Surrogate-model predictions

rhombohedral LaAlO3, vacancy of La next to interstitial K
functional: ML-predicted HSE06
remark: shallow levels aren't counted
CBM-referenced depth of ε(+2/+1): 5.24 eV